Calculated results with some random noise added

1. α-Al2O3, Mg_Al-Y_Al pair: approximate HSE06 binding energy when E_F lies at the conduction band's bottom -0.38 eV
2. wurtzite ZnO (P63mc), N_O-V_O complex: approximate HSE06 (remark: the host may rearrange around N_O(+3)) binding energy with the Fermi level at the valence band's top -1 eV
3. wurtzite AlN (P63mc), Si substituting for Al paired with a vacant N site: approximate HSE06 (remark: Si_Al–v_N(+4) may not be converged) energy gain upon Si_Al(+1) + v_N(+3) → Si_Al–v_N(+4) -1.7 eV
4. monoclinic HfO2, V_O defect paired with La substituting for Hf at nearest-neighbour distance: approximate HSE06 pair binding energy (La_Hf(-1) + v_O(+2) → La_Hf–v_O(+1)) 1.14 eV
5. diamond cubic Si, empty Si lattice site in the first coordination shell of Sb substituting for Si: approximate HSE06 Fermi-level-dependent binding energy at mid-gap 1.06 eV
6. wurtzite GaN (P63mc), complex of Mn on the Ga sublattice and one Be atom in place of a host Ga atom at nearest-neighbour separation: approximate HSE06 binding energy for Be_Ga(-1) + Mn_Ga(0) → Be_Ga–Mn_Ga(-1) 0.1 eV
7. beta-Ga2O3 (C2/m), one S atom in place of a host O atom with Si substituting for Ga as its nearest neighbour: approximate HSE06 (remark: S_O–Si_Ga(+7) may not be converged; the host may rearrange around S_O–Si_Ga(+7); S_O(+4) may not be converged; the host may rearrange around S_O(+4)) binding energy of the +7 complex -1.28 eV
8. HfZrO4 (Pc), Y_Hf-H_i complex, an ordered alloy: approximate HSE06 neutral complex dissociation energy 5.22 eV
9. 2H-WS2 (P63/mmc), C_S substitutional defect paired with a single S vacancy at nearest-neighbour distance: approximate HSE06 binding energy (positive if they attract) (Fermi level at the valence band's top) 1.25 eV
10. cubic Y2O3, complex of Si substituting for Y and Si on the Y site: approximate HSE06 defect-pair binding energy for Si_Y(+1) + Si_Y(+2) → Si_Y–Si_Y(+3) 0.63 eV
11. InGaZnO4 (P2/m), nearest-neighbor pair of an O interstitial and a Mg_Zn substitution, an ordered alloy: approximate HSE06 fixed-charge binding energy (q = +2) 0.38 eV
12. tetragonal rutile SnO2, Sb_Sn-H_i complex: approximate HSE06 binding energy with pair and constituents neutral -0.51 eV
13. 4H-SiC, Mg at a site normally held by Si in the first coordination shell of Mg substituting for Si: approximate HSE06 (remark: Mg_Si–Mg_Si(-4) may not be converged; Mg_Si–Mg_Si can rearrange into a lower defect) binding energy associated with Mg_Si(-2) + Mg_Si(-2) → Mg_Si–Mg_Si(-4) -2.44 eV
14. zircon-type HfSiO4, F_O-Ti_Hf complex: approximate HSE06 (remark: some electrons of F_O–Ti_Hf(-4) may be the host's own; the host may rearrange around F_O(-1)) binding energy with the Fermi level at the conduction band's bottom -1.03 eV
15. antiferrodistortive SrTiO3, nearest-neighbor pair of interstitial hydrogen and niobium substituting for titanium: approximate HSE06 (remark: sensitive to the host's soft mode; the perfect host can distort, which the reference lacks) binding energy (Fermi level at the conduction band's bottom) -0.61 eV
16. ZrSiO4 (I41/amd), 1NN complex of a single O vacancy with the V_O defect: approximate HSE06 fixed-charge binding energy (q = +4) 1.11 eV
17. zinc-blende AlAs (F-43m), nearest-neighbour configuration of Te substituting for As and a vacant Al site: approximate HSE06 (remark: v_Al can rearrange into a lower defect) binding energy, neutral complex from neutral partners 2.74 eV
18. zinc-blende GaAs, Be on Ga's site next to Ga on As's site: approximate HSE06 energy released by the reaction Be_Ga(-1) + Ga_As(+1) + h⁺ → Be_Ga–Ga_As(+1) 0.47 eV
19. monoclinic ZrO2 (P21/c), Nb_Zr-Y_Zr complex: approximate HSE06 binding energy associated with Nb_Zr(+1) + Y_Zr(0) → Nb_Zr–Y_Zr(+1) -0.07 eV
20. β-Si3N4 (P63/m), Si substituting for N beside Hf at a Si site: approximate HSE06 charge-neutral pair binding energy 0.28 eV
21. hexagonal La2O3, F on O's site next to N on O's site: approximate HSE06 (remark: F_O–N_O(+1) is lower with its parts further apart) complex binding energy, F_O(+1) + N_O(0) → F_O–N_O(+1) -0.39 eV
22. cubic BN, complex of silicon on the boron site and a V_N vacancy: approximate HSE06 (remark: v_N can rearrange into a lower defect) binding energy (attraction positive) for Si_B(0) + v_N(-1) → Si_B–v_N(-1) 5.77 eV